* film of Al(111) on ScAlN2(100) [wurtzite (11-20)]: ML-r2SCAN+rVV10 (remark: this method failed a lab check) work of separation 1.84 J/m²
* film of Li3PO4(101) on GaAs(100): ML-r2SCAN+rVV10 (remark: this method failed a lab check) work of separation 0.64 J/m²